Values estimated by a neural network:

With ML-HSE06, we obtain for amorphous Al48Si46Ti6 oxynitride with 14% N (remark: a learned potential made the glass) a predicted band gap including tail states of 3.79 eV. With ML-HSE06, we obtain for amorphous lanthanum silicon titanium oxide (La0.73Si0.22Ti0.05O1.635) (remark: a learned potential made the glass) a predicted band gap including tail states of 5.11 eV. With ML-HSE06, we obtain for amorphous silicon aluminum scandium strontium oxide (Si0.52Al0.2Sc0.15Sr0.13O1.695) (remark: a learned potential made the glass) a predicted band gap including tail states of 5.65 eV. With ML-HSE06, we obtain for a-SiMgYON (31.7 at.% Si, 5.9 at.% Mg, 2 at.% Y, 36.9 at.% O and 23.6 at.% N) (remark: a learned potential made the glass) a predicted band gap including tail states of 4.43 eV. Calculations on a-AlSiON (28.5 at.% Al, 13.4 at.% Si, 34.8 at.% O and 23.2 at.% N) with ML-r2SCAN (remark: a learned potential made the glass) yield a predicted band gap including tail states of 3.21 eV. With ML-HSE06, we obtain for a-Se-Sb-As (19 at.% Sb and 6 at.% As, balance Se) (remark: a learned potential made the glass) a predicted energy gap excluding band tails of 1.57 eV. With ML-HSE06, we obtain for a-Si-Ti-O (cation ratio Si:Ti = 52:48) (remark: a learned potential made the glass) a predicted band gap including tail states of 4.48 eV. Calculations on a-Si-Mg-Ti-La-O (cation ratio Si:Mg:Ti:La = 85:6:6:3) with ML-HSE06 (remark: a learned potential made the glass) yield a predicted band gap including tail states of 4.84 eV. Calculations on a-S-Ge-Sb (33 at.% Ge and 19 at.% Sb, balance S) with ML-r2SCAN+D3 (remark: a learned potential made the glass) yield a predicted energy gap excluding band tails of 1.49 eV. With ML-HSE06, we obtain for amorphous germanium tantalum magnesium oxide (Ge0.54Ta0.37Mg0.09O2.095) (remark: a learned potential made the glass) a predicted band gap including tail states of 4.79 eV. With ML-HSE06, we obtain for amorphous Mg68Sr32 oxide (remark: a learned potential made the glass) a predicted band gap including tail states of 4.19 eV. With ML-HSE06, we obtain for amorphous Si55Y18Sc15Ti12 oxide (remark: a learned potential made the glass) a predicted band gap including tail states of 4.81 eV. With ML-r2SCAN, we obtain for a-LaAlON (24.8 at.% La, 19.5 at.% Al, 34 at.% O and 21.7 at.% N) (remark: a learned potential made the glass) a predicted band gap including tail states of 2.54 eV. Calculations on a-SiTiON (32.8 at.% Si, 3.6 at.% Ti, 45.2 at.% O and 18.4 at.% N) with ML-r2SCAN (remark: a learned potential made the glass) yield a predicted band gap including tail states of 2.09 eV. With ML-r2SCAN+D3, we obtain for a-Se-As-S-Al (27 at.% As, 22 at.% S and 16 at.% Al, balance Se) (remark: a learned potential made the glass) a predicted energy gap excluding band tails of 1.79 eV. With ML-HSE06, we obtain for amorphous As57Ge12Se31 (remark: a learned potential made the glass) a predicted energy gap excluding band tails of 1.83 eV.